Estimates, from a fitted model

For each compound: ML-estimated band gap [electron-volts]; ML-estimated formation enthalpy [eV per atom]; ML-estimated average atomic volume [Å³]; ML-estimated bulk modulus [gigapascals]; ML-estimated ion-clamped dielectric constant
Mg2Ge0.34Si0.66 0.75, -0.29, 21.4, 54, 14
Ga0.51Al0.49As0.76Sb0.24 1.6, -0.43, 23.9, 70, 10
Cs4Ga2AgSbSe7 2.0, -0.98, 34.0, 18, 4.8
RbGe5LaO12 4.7, -2.27, 14.42, 90, 3.0
Cs2CuInCl5.09I0.91 2.4, -1.56, 31.0, 19, 3.3
Bi2P4Ir2SO16 2.3, -1.81, 13.40, 71, 4.0
Be2Zn4P3N9 4.6, -0.82, 9.62, 200, 4.6
YbCsAs2Se7 1.2, -0.72, 29.5, 19, 6.7
InAg2GeS4 2.2, -0.44, 23.0, 56, 6.1
CrH17Se3N4Cl2 (P21/c, no. 14) 2.7, -0.43, 11.65, 17, 3.2
Eu2Zn0.94Mn0.06Ge2S6O (P-421m, no. 113) 2.4, -1.46, 22.8, 51, 4.8
La2Ga0.33SbS4.75Se0.25 1.8, -1.66, 24.2, 53, 7.5
LaVS2O8 2.9, -2.29, 12.89, 55, 3.3
Ag2GeS2Se 1.7, -0.28, 23.0, 50, 7.1
V2W6Pb4O21 1.8, -2.01, 13.61, 76, 5.6
Gd2W3O12 4.4, -2.73, 14.81, 73, 3.8
Mg0.8Ni0.2F2 6.7, -3.52, 10.79, 100, 1.9
Rb2Te4GaIn 1.7, -0.82, 35.6, 18, 6.1
Rb4Cu3S14 1.7, -0.55, 25.2, 18, 4.9
MgH8N2F4 8.2, -1.47, 7.92, 32, 2.0
SnZr0.71Ti0.29Se3 (Pnma, no. 62) 0.8, -1.02, 25.4, 32, 12
Cs2SnI5.9Br0.1 1.3, -1.07, 44.2, 10, 4.5
Ca0.8Sr0.2Zn2Sb2 0.24, -0.55, 25.8, 50, 13
KMgV3S8.1Se0.9 1.2, -1.03, 22.6, 27, 6.0